Estimated by a model fitted to DFT

hexagonal BN, Cd on B's site next to a vacancy of B; estimated HSE06 (remark: shallow levels aren't counted); ε(0/-1) referenced to the valence band edge: 2.06 eV
rutile GeO2, C replacing a Ge atom paired with N substituting for O; ML-predicted HSE06 (remark: shallow levels aren't counted); +5/+3 charge-state transition energy above the VBM: 0.36 eV
ceria (CeO2), extra, interstitial nickel atom beside tellurium replacing an oxygen atom; surrogate HSE06 (remark: shallow levels aren't counted); transition level above valence band (+6/+4): 0.7 eV
hexagonal La2O3 in P-3m1, C on the La sublattice paired with N at an interstitial site at nearest-neighbour distance; surrogate HSE06 (remark: shallow levels aren't counted); E(+4/+3) − E_VBM: 1.78 eV
tetragonal SrTiO3, complex of a single Se atom replacing O and a single Ga atom replacing Ti at nearest-neighbour separation; ML-HSE06 (remark: shallow levels aren't counted); thermodynamic charge transition level (+3/+1) from the valence band: 1 eV
α-Al2O3, H interstitial beside a Cr interstitial; ML-predicted HSE06 (remark: shallow levels aren't counted); +3/+2 thermodynamic level (from VBM): 3.11 eV
bixbyite In2O3 in Ia-3, N at an interstitial site in the first coordination shell of one Cl atom in an interstitial position; ML-predicted HSE06 (remark: shallow levels aren't counted); transition level above valence band (+3/+2): 0.73 eV
CaF2 in Fm-3m, single Ta atom replacing Ca and one Sc atom in place of a host Ca atom on neighbouring sites; ML-predicted HSE06 (remark: shallow levels aren't counted); -2/-3 level relative to the VBM: 9.37 eV